Machine-learning estimates, not calculations

- monoclinic ZrO2 (P21/c), Be on Zr's site next to Ga on O's site: ML-estimated HSE (remark: shallow levels aren't counted) transition level above valence band (+1/-1) 3.4 eV
- Si2N2O (Cmc21), Zn on Si's site next to interstitial Cl: estimated HSE (remark: shallow levels aren't counted) transition level above valence band (-1/-3) 4.1 eV
- zircon-type hafnium silicate, complex of a tin atom occupying a silicon lattice site and an yttrium atom occupying a hafnium lattice site: surrogate HSE (remark: shallow levels aren't counted) transition level above valence band (-1/-3) 5.99 eV
- bromellite (beryllium oxide), complex of a nitrogen atom occupying an oxygen lattice site and a nitrogen interstitial defect: ML-predicted HSE (remark: shallow levels aren't counted) transition level above valence band (+2/+1) 1.61 eV
- diamond cubic Si (Fd-3m), interstitial Cl next to interstitial Cr: ML-predicted HSE (remark: shallow levels aren't counted) transition level above valence band (+1/0) 0.99 eV
- zinc-blende GaAs (F-43m), Fe on Ga's site next to Te on As's site: ML-estimated HSE (remark: shallow levels aren't counted) transition level above valence band (+1/0) 0.11 eV
- beta-gallium oxide (C2/m, monoclinic), complex of a manganese atom occupying a gallium lattice site and a niobium atom occupying a gallium lattice site: estimated HSE (remark: shallow levels aren't counted) transition level above valence band (0/-1) 4.08 eV
- HfO2 (Pca21), Ag on Hf's site next to interstitial Na: ML-HSE (remark: shallow levels aren't counted) transition level above valence band (0/-1) 1.39 eV
- 2H-tungsten disulfide, complex of a carbon atom occupying a sulfur lattice site and an iron atom occupying a tungsten lattice site: estimated HSE (remark: shallow levels aren't counted) transition level above valence band (-1/-2) 1.36 eV
- wurtzite gallium nitride (P63mc, hexagonal), complex of a beryllium interstitial defect and a native gallium interstitial: estimated HSE (remark: shallow levels aren't counted) transition level above valence band (+2/+1) 2.59 eV
- hexagonal La2O3 (P-3m1), C on La's site next to O on La's site: ML-HSE (remark: shallow levels aren't counted) transition level above valence band (+3/+2) 0.87 eV
- β-silicon nitride, complex of a nitrogen vacancy defect and a lithium interstitial defect: surrogate HSE (remark: shallow levels aren't counted) transition level above valence band (-1/-2) 4.81 eV
- rock-salt magnesium oxide, complex of a fluorine atom occupying an oxygen lattice site and a vanadium interstitial defect: ML-predicted HSE (remark: shallow levels aren't counted) transition level above valence band (+4/+3) 1.86 eV
- alpha-Al2O3 (R-3c), Ge on Al's site next to interstitial Co: ML-HSE (remark: shallow levels aren't counted) transition level above valence band (+4/+3) 0.43 eV
- quartz (silica) (P3221, trigonal), complex of an arsenic atom occupying a silicon lattice site and a lutetium atom occupying a silicon lattice site: ML-estimated HSE (remark: shallow levels aren't counted) transition level above valence band (0/-2) 5.3 eV
- 4H-silicon carbide, complex of an antimony atom occupying a carbon lattice site and a potassium interstitial defect: ML-predicted HSE (remark: shallow levels aren't counted) transition level above valence band (+2/0) 3.01 eV
- cubic indium oxide, complex of a strontium atom occupying an indium lattice site and a titanium atom occupying an indium lattice site: estimated HSE (remark: shallow levels aren't counted) transition level above valence band (+2/+1) 0.13 eV
- diamond (carbon), complex of substitutional gold and a native carbon interstitial: ML-estimated HSE (remark: shallow levels aren't counted) transition level above valence band (+2/+1) 0.16 eV
- cubic scandium oxide (Ia-3, cubic), complex of a cadmium atom occupying a scandium lattice site and a scandium vacancy defect: ML-HSE (remark: shallow levels aren't counted) transition level above valence band (+1/0) 0.93 eV
- fluorite calcium fluoride, complex of antisite calcium on the fluorine sublattice and a vanadium interstitial defect: estimated HSE (remark: shallow levels aren't counted) transition level above valence band (-1/-2) 9.1 eV
- zinc-blende SiGe (F-43m), N on Ge's site next to interstitial Fe, an ordered alloy: ML-estimated HSE (remark: shallow levels aren't counted) transition level above valence band (+1/0) 0.35 eV
- hexagonal boron nitride, complex of a phosphorus atom occupying a nitrogen lattice site and a fluorine interstitial defect: ML-estimated HSE (remark: shallow levels aren't counted) transition level above valence band (+1/0) 2.47 eV
- wurtzite aluminum nitride (P63mc, hexagonal), complex of a silicon atom occupying an aluminum lattice site and a tantalum atom occupying an aluminum lattice site: surrogate HSE (remark: shallow levels aren't counted) transition level above valence band (-1/-2) 5.57 eV
- ordered Hf0.5Zr0.5O2 (Pc, monoclinic), complex of a sodium atom occupying a zirconium lattice site and a zinc atom occupying a zirconium lattice site, long-range-ordered alloy: surrogate HSE (remark: shallow levels aren't counted) transition level above valence band (0/-1) 0.89 eV
- zinc-blende indium phosphide (F-43m, cubic), complex of a barium atom occupying an indium lattice site and a lanthanum atom occupying an indium lattice site: surrogate HSE (remark: shallow levels aren't counted) transition level above valence band (0/-1) 0.34 eV
- IGZO (InGaZnO4) (P2/m, monoclinic), complex of a silicon atom occupying a gallium lattice site and a chromium interstitial defect, long-range-ordered alloy: ML-estimated HSE (remark: shallow levels aren't counted) transition level above valence band (+3/+2) 1.59 eV
- cubic BAs (F-43m), Nb on B's site next to interstitial H: surrogate HSE (remark: shallow levels aren't counted) transition level above valence band (0/-1) 1.69 eV
- CuAu-I ordered In0.5Ga0.5As, complex of a selenium atom occupying an arsenic lattice site and an arsenic vacancy defect, long-range-ordered alloy: estimated HSE (remark: shallow levels aren't counted) transition level above valence band (+2/0) 0.59 eV
- anatase titanium dioxide, complex of a chlorine atom occupying an oxygen lattice site and a magnesium atom occupying a titanium lattice site: estimated HSE (remark: shallow levels aren't counted) transition level above valence band (+1/-1) 1.39 eV
- cubic Y2O3 (Ia-3), Ga on Y's site next to P on Y's site: estimated HSE (remark: shallow levels aren't counted) transition level above valence band (-2/-3) 5.1 eV
- rutile SnO2 (P42/mnm), vacancy of O next to interstitial Ni: ML-predicted HSE (remark: shallow levels aren't counted) transition level above valence band (+3/+2) 1.14 eV